Surrogate-model predictions

crystal & space group & case & method & result \\
\hline
monoclinic HfO$_2$ & No. 14 & Se$_{O}$–Br$_{O}$ & estimated HSE06 & association energy for Br$_{O}^{•}$ + Se$_{O}^{×}$ ⇌ (Br$_{O}$-Se$_{O}$)$^{•}$ (energy cost of separating the pair) 0.49 eV \\
wurtzite ZnO & - & S$_{O}$–Nb$_{Zn}$ & estimated HSE06 & association energy for Fermi energy at mid-gap (energy cost of separating the pair) -0.11 eV \\
3C-SiC & - & V$_{C}$–Ge$_{Si}$ & ML-estimated HSE06 & association energy for Ge$_{Si}^{×}$ + V$_{C}^{•}$ ⇌ (Ge$_{Si}$-V$_{C}$)$^{•}$ (energy cost of separating the pair) 0.48 eV \\
bixbyite In$_2$O$_3$ & - & Se$_{O}$–C$_{O}$ & ML-predicted HSE06 & association energy for C$_{O}^{••••••}$ + Se$_{O}^{×}$ ⇌ (C$_{O}$-Se$_{O}$)$^{••••••}$ (energy cost of separating the pair) 0.36 eV \\
wurtzite AlN & P63mc & Mg on Al's site next to Mn on Al's site & ML-estimated HSE06 & association energy for Mg$_{Al}$′ + Mn$_{Al}^{••}$ ⇌ (Mg$_{Al}$-Mn$_{Al}$)$^{•}$ (energy cost of separating the pair) 1.11 eV \\
zinc-blende SiGe & - & N$_{i}$–Au$_{Si}$, atomically ordered alloy & ML-predicted HSE06 & association energy for Au$_{Si}$′ + N$_{i}^{×}$ ⇌ (Au$_{Si}$-N$_{i}$)′ (energy cost of separating the pair) 0.72 eV \\
monoclinic ZrO2 & P21/c & Cl on O's site next to Ga on O's site & estimated HSE06 & association energy for Cl$_{O}^{×}$ + Ga$_{O}$′′ ⇌ (Cl$_{O}$-Ga$_{O}$)′′ (energy cost of separating the pair) 0.77 eV \\
2H-MoS$_2$ & No. 194 & F$_{i}$–Cl$_{S}$ & surrogate HSE06 & association energy for Cl$_{S}^{×}$ + F$_{i}$′ ⇌ (Cl$_{S}$-F$_{i}$)′ (energy cost of separating the pair) 0.26 eV \\
β-Ga2O3 & C2/m & Ta on Ga's site next to Zn on Ga's site & ML-estimated HSE06 & association energy for Ta$_{Ga}^{•}$ + Zn$_{Ga}$′ ⇌ (Ta$_{Ga}$-Zn$_{Ga}$)$^{×}$ (energy cost of separating the pair) 0.56 eV \\
diamond cubic Si & No. 227 & Na$_{i}$–Fe$_{i}$ & estimated HSE06 & association energy for neutral pair from neutral constituents (energy cost of separating the pair) 0.15 eV \\
cubic MgO & No. 225 & Se$_{O}$–Li$_{Mg}$ & surrogate HSE06 & association energy for Li$_{Mg}$′ + Se$_{O}^{×}$ ⇌ (Li$_{Mg}$-Se$_{O}$)′ (energy cost of separating the pair) 0.37 eV \\
monoclinic HfZrO$_4$ & No. 7 & Ti$_{Hf}$–Mg$_{Zr}$, atomically ordered alloy & ML-estimated HSE06 & association energy for Mg$_{Zr}^{•}$ + Ti$_{Hf}^{•}$ ⇌ (Mg$_{Zr}$-Ti$_{Hf}$)$^{••}$ (energy cost of separating the pair) 0.26 eV \\
cubic diamond (C) & - & K$_{i}$–Sc$_{C}$ & estimated HSE06 & association energy for Fermi energy at the valence band edge (energy cost of separating the pair) 0.87 eV \\
α-Al$_2$O$_3$ & - & O$_{i}$–Ba$_{Al}$ & surrogate HSE06 & association energy for Ba$_{Al}^{×}$ + O$_{i}^{×}$ ⇌ (Ba$_{Al}$-O$_{i}$)$^{×}$ (energy cost of separating the pair) 1.42 eV \\
zinc-blende BN & - & Zr$_{B}$–Be$_{B}$ & ML-HSE06 & association energy for Be$_{B}$′ + Zr$_{B}$′ ⇌ (Be$_{B}$-Zr$_{B}$)′′ (energy cost of separating the pair) -0.31 eV \\
zinc-blende BAs & - & Sb$_{B}$–Ba$_{B}$ & surrogate HSE06 & association energy for Ba$_{B}$′ + Sb$_{B}^{•}$ ⇌ (Ba$_{B}$-Sb$_{B}$)$^{×}$ (energy cost of separating the pair) 0.3 eV \\
α-quartz GeO2 & P3121 & Ba on Ge's site next to a vacancy of Ge & ML-estimated HSE06 & association energy for Ba$_{Ge}$′′ + V$_{Ge}$′ ⇌ (Ba$_{Ge}$-V$_{Ge}$)′′′ (energy cost of separating the pair) 2.29 eV \\
wurtzite GaN & - & vanadium at an interstitial site neighboring a Sc substitutional on Ga & surrogate HSE06 & association energy for neutral pair from neutral constituents (energy cost of separating the pair) 0.49 eV \\
tetragonal SrTiO$_3$ & - & S$_{O}$–As$_{O}$ & ML-predicted HSE06 & association energy for As$_{O}^{•••••}$ + S$_{O}^{••}$ ⇌ (As$_{O}$-S$_{O}$)$^{•••••••}$ (energy cost of separating the pair) 0.32 eV \\
hexagonal La$_2$O$_3$ & No. 164 & Li$_{La}$–Hf$_{La}$ & surrogate HSE06 & association energy for Hf$_{La}^{•}$ + Li$_{La}$′′ ⇌ (Hf$_{La}$-Li$_{La}$)′ (energy cost of separating the pair) 0.54 eV \\